Properties predicted by machine learning for known or invented materials

At the ML-r2SCAN+rVV10 level, Fm-3m Al(110) on Pnnm PtGe2(010) (remark: this method failed a lab check) shows a W_sep of 2.05 J/m^2.

At the ML-r2SCAN+rVV10 level, a GeS(100)/Ba₄Ta₂O₉(101̄2) stack (remark: this method failed a lab check) shows a W_sep of 0.59 J/m^2.

According to ML-r2SCAN+rVV10, a Nb₆C₅(111̄)/La₂Si₂O₇(001) stack (remark: this method failed a lab check) has a W_sep of 1.62 J/m^2.

According to ML-r2SCAN+rVV10, a RuO₂(100)/SrIn₂P₂(0001) stack (remark: this method failed a lab check) has a W_sep of 2.05 J/m^2.